Surrogate-model predictions

R-3m KSmS2(10-14) on I4/mmm Nd2O2Te(103) was studied in estimated r2SCAN+rVV10, where its work of separation equals 0.93 J/m².
Within estimated r2SCAN+rVV10, a cubic TiW(111) [bcc (111)]/hexagonal ZnS(0001)B junction (remark: this method failed a lab check: work of separation) is found to have a work of separation of 2.94 J/m².
Within estimated r2SCAN+rVV10, the interface between Sr(111) and fluorite-type CoSi2(111) (remark: this method has passed no lab check, and failed one on pairs that react) is found to have a work of separation of 2.21 J/m².
Within estimated r2SCAN+rVV10, a B1 TbTe(100)/cubic LaMg(100) junction is found to have a work of separation of 1.19 J/m².
Within estimated r2SCAN+rVV10, an orthorhombic IrGe(011)/orthorhombic ScGe2(001) junction is found to have a work of separation of 2.34 J/m².
Within estimated r2SCAN+rVV10, a pyrite-type PdAs2(100)/monoclinic ZrS3(001) junction (remark: this method failed a lab check: work of separation) is found to have a work of separation of 0.3 J/m².
Within estimated r2SCAN+rVV10, a MgCu2-type YNi2(110)/orthorhombic BeSiN2(010) junction (remark: this method failed a lab check: work of separation) is found to have a work of separation of 2.74 J/m².
an orthorhombic Pd3Te2(110)/orthorhombic MoP2(010) junction was studied in estimated r2SCAN+rVV10, where its work of separation equals 1.69 J/m².
Within estimated r2SCAN+rVV10, an anti-ThCr2Si2-type La2BiO2(101)/trigonal SiTe2(10-10) junction is found to have a work of separation of 1.48 J/m².
the interface between Pt3Sn(111) and Sr-ended cubic perovskite-type SrMoO3(001) was studied in estimated r2SCAN+rVV10 (remark: this method has passed no lab check, and failed one on pairs that react), where its work of separation equals 1.55 J/m².
a tetragonal FeNi(100)/tetragonal K2HgO2(110) junction was studied in estimated r2SCAN+rVV10 (remark: this method failed a lab check: work of separation), where its work of separation equals 2.36 J/m².
a tetragonal InGaSb2(100) [zincblende (110)]/cubic antiperovskite Sr3BiN(110) junction was studied in estimated r2SCAN+rVV10, where its work of separation equals 0.84 J/m².
Within estimated r2SCAN+rVV10, a tetragonal Ba4As2O(001)/tetragonal ZnGeP2(110) junction is found to have a work of separation of 1.06 J/m².
Within estimated r2SCAN+rVV10, P63/mmc Ru(0001) on P6/mmm YSi2(11-20) is found to have a work of separation of 3.62 J/m².
an orthorhombic YGe(111)/cubic YB6(110) junction was studied in estimated r2SCAN+rVV10, where its work of separation equals 2.33 J/m².
a hexagonal Mo2GaC(0001)/rhombohedral RbLuO2(0001) junction was studied in estimated r2SCAN+rVV10 (remark: this method failed a lab check: work of separation), where its work of separation equals 0.44 J/m².
Within estimated r2SCAN+rVV10, the interface between Ni(001) and molybdenum disilicide-type WSi2(001) (remark: this method has passed no lab check, and failed one on pairs that react) is found to have a work of separation of 4.93 J/m².
a cubic TaN(100)/cubic Mo3Ga(100) junction was studied in estimated r2SCAN+rVV10, where its work of separation equals 3.42 J/m².
Within estimated r2SCAN+rVV10, a body-centered cubic V(100)/rhombohedral RbErS2(10-14) junction (remark: this method failed a lab check: work of separation) is found to have a work of separation of 1.3 J/m².
an α-Ti2Se(100)/fcc Cu(110) junction was studied in estimated r2SCAN+rVV10, where its work of separation equals 2.92 J/m².
an A15 W(100)/orthorhombic Ir2Si(100) junction was studied in estimated r2SCAN+rVV10, where its work of separation equals 6 J/m².
a cubic SrF2(110)/rhombohedral B(11-20) junction was studied in estimated r2SCAN+rVV10, where its work of separation equals 1.16 J/m².
a tetragonal HfH2(101)/hexagonal Ti2GaC(0001) junction was studied in estimated r2SCAN+rVV10, where its work of separation equals 3.38 J/m².
Within estimated r2SCAN+rVV10, a rhombohedral BiAlO3(11-20)/hexagonal CdSe(11-20) junction is found to have a work of separation of 0.55 J/m².
Within estimated r2SCAN+rVV10, Fm-3m YB12(111) on P63/mmc MoSe2(0001) (remark: this method failed a lab check: work of separation) is found to have a work of separation of 0.38 J/m².
Within estimated r2SCAN+rVV10, a B32 LiGa(100)/hexagonal TaB2(10-12) junction is found to have a work of separation of 2.95 J/m².
Within estimated r2SCAN+rVV10, Pm-3m HoRh(110) on Pm-3m BaSnO3(110) (remark: this method failed a lab check: work of separation) is found to have a work of separation of 2.82 J/m².
Within estimated r2SCAN+rVV10, an orthorhombic NiSi(111)/hexagonal Pd2Ge(11-21) junction is found to have a work of separation of 3.04 J/m².
Within estimated r2SCAN+rVV10, the interface between Rh(001) and andalusite-type Al2SiO5(001) (remark: this method failed a lab check: a work of adhesion's change between two substrates) is found to have a work of separation of 1.21 J/m².
Within estimated r2SCAN+rVV10, a CuAu-type NbIr(110)/cubic InSb(110) junction (remark: this method failed a lab check: work of separation) is found to have a work of separation of 2.31 J/m².
the interface between Sb(0001) and fluorite-type CeO2(110) was studied in estimated r2SCAN+rVV10 (remark: this method failed a lab check: a work of adhesion's change between two substrates), where its work of separation equals 0.4 J/m².
Within estimated r2SCAN+rVV10, P63mc GaN(10-10) on Pm-3m CsHgF3(100) is found to have a work of separation of 2.03 J/m².